# A fitted model's guesses for known or invented materials (not simulated directly)

Calculations on the (010) surface of TiSb$_2$Se$_4$ (Amm2) with ML-RPBE yield an O adsorption energy (RPBE) of 0.68 eV.